Estimated by a model fitted to DFT

With surrogate r2SCAN+rVV10, we obtain for cubic ZrC(100) on cubic Si(100) (remark: this method failed a lab check: work of separation) a work of separation (WoS) of 2.18 J/m². With surrogate r2SCAN+rVV10, we obtain for cubic LaH$_2$(111) on trigonal MgAl$_2$C$_2$(0001) (remark: this method failed a lab check: work of separation) a work of separation (WoS) of 0.98 J/m². Calculations on cubic TiC(100) on trigonal NiTe$_2$(0001) with surrogate r2SCAN+rVV10 yield a work of separation (WoS) of 0.65 J/m². Calculations on I4/mmm HfH2(101) on R-3m NaLuS2(10-14) with surrogate r2SCAN+rVV10 (remark: this method failed a lab check: work of separation) yield a work of separation (WoS) of 0.72 J/m². Calculations on hexagonal InN(10$\bar{1}$0) on orthorhombic SrCO$_3$(001) with surrogate r2SCAN+rVV10 yield a work of separation (WoS) of 0.98 J/m². Calculations on orthorhombic perovskite SrRuO$_3$(010) on tetragonal Sn(100) with surrogate r2SCAN+rVV10 yield a work of separation (WoS) of 1.77 J/m². Calculations on cubic SrHg(100) on rhombohedral YOF(0001) with surrogate r2SCAN+rVV10 (remark: this method failed a lab check: work of separation) yield a work of separation (WoS) of 0.62 J/m². Calculations on trigonal Si$_3$N$_4$(10$\bar{1}$0) on cubic SrMnO$_3$(110) with surrogate r2SCAN+rVV10 yield a work of separation (WoS) of 3.15 J/m². Calculations on HfO$_2$(010) [Pbca] on trigonal SrZn$_2$As$_2$(0001) with surrogate r2SCAN+rVV10 yield a work of separation (WoS) of 0.91 J/m². Calculations on cubic ZrRh$_3$(100) on orthorhombic HfTe$_5$(010) with surrogate r2SCAN+rVV10 yield a work of separation (WoS) of 1.71 J/m². Calculations on orthorhombic ZnSiN$_2$(100) on cubic NaCl(100) with surrogate r2SCAN+rVV10 yield a work of separation (WoS) of 0.51 J/m². With surrogate r2SCAN+rVV10, we obtain for orthorhombic La$_3$TaO$_7$(110) on tetragonal CuGaSe$_2$(101) a work of separation (WoS) of 1.14 J/m². Calculations on tetragonal Nb$_3$B$_2$(100) on cubic Ca(111) with surrogate r2SCAN+rVV10 yield a work of separation (WoS) of 2.32 J/m². With surrogate r2SCAN+rVV10, we obtain for cubic TaC(100) on hexagonal Hf(10$\bar{1}$1) a work of separation (WoS) of 3.69 J/m². Calculations on bcc V(100) on hexagonal MoN(10$\bar{1}$1) with surrogate r2SCAN+rVV10 yield a work of separation (WoS) of 4.95 J/m². With surrogate r2SCAN+rVV10, we obtain for β-Ta$_2$N(10$\bar{1}$0) on orthorhombic Y$_3$Ge$_5$(011) a work of separation (WoS) of 2.98 J/m².